# Estimates from a network trained on simulations for possibly hypothetical materials (not calculations)

Q: What does an ML model of a dielectric-dependent hybrid+SOC give for PbTiO3/BaZrO3 on KNb0.5Sb0.5O3(001) (remark: this method failed a lab check)?
A: The band offset CBM(BaZrO3) − CBM(PbTiO3) is 1.50 eV.

Q: What does an ML model of a dielectric-dependent hybrid+SOC give for the β-(AlxGa1−x)2O3 (x = 0.625)/β-(AlxGa1−x)2O3 (x = 0.75) interface, pseudomorphic on β-AlGaO3(001) (remark: this method failed a lab check)?
A: The band offset CBM(β-Al1.5Ga0.5O3) − CBM(β-Al1.25Ga0.75O3) is 0.19 eV.

Task: estimate the ML model of a dielectric-dependent hybrid+SOC result for the LaxBi1−xLuO3 (x = 0.5)/PbZrO3 interface, pseudomorphic on Sr0.5Pb0.5HfO3(001) (remark: this method failed a lab check).
Answer: band offset CBM(PbZrO3) − CBM(La0.5Bi0.5LuO3) -0.50 eV

Q: What does an ML model of a dielectric-dependent hybrid+SOC give for the β-(AlxGa1−x)2O3 (x = 0.75)/β-(AlxIn1−x)2O3 (x = 0.75) interface, pseudomorphic on β-Al0.25Ga1.75O3(001) (remark: this method failed a lab check)?
A: The band offset CBM(β-Al1.5In0.5O3) − CBM(β-Al1.5Ga0.5O3) is -0.49 eV.